At the ML-r²SCAN level, Cu4 N6 Sr1 (space group P-6m2, No. 187) shows a plasmonic FOM (−Re ε/Im ε) at 633 nm of 0.38.